ML estimates for known or invented materials (not calculations)

Formula & Symmetry & Method & ε_2^inter(1.25 eV) \\
\hline
hexagonal GeTa3S6 & P6_3/mcm & ML-DFT (r2SCAN) & 1.4 \\